Surrogate-model predictions

## Pd₃S(001) (Cmcm) on NaInS₂(10-14) (R-3m)
surrogate r2SCAN+rVV10 results
remark: this method failed a lab check: work of separation
work per unit area to separate the interface into two free surfaces: 1.28 J m-2

## R-3m Sb2Te3(0001) on F-43m GaP(111)B
surrogate r2SCAN+rVV10 results
work per unit area to separate the interface into two free surfaces: 0.4 J m-2

## silver(001)/lanthanum phosphate (001)
surrogate r2SCAN+rVV10 results
remark: this method failed a lab check: a work of adhesion's change between two substrates
reversible work per unit area to separate the interface into two free surfaces: 0.64 J m-2

## magnesium(0001) (P6₃/mmc) on barium chloride (001) (Pnma)
surrogate r2SCAN+rVV10 results
remark: this method failed a lab check: work of separation
work per unit area to separate the interface into two free surfaces: 0.32 J m-2